Estimates for ideal, clean interfaces

{"formula": "Pm-3m RuAl(100) on I4/mmm Gd2BiO2(001)", "xc": "ML-r2SCAN+rVV10", "interface separation energy [J m⁻²]": 3.52}
{"formula": "V(100) [Im-3m] grown on PbTiO3(100) [P4mm]", "xc": "ML-r2SCAN+rVV10", "remark": "this method failed a lab check: work of separation", "interface separation energy [J m⁻²]": 3.08}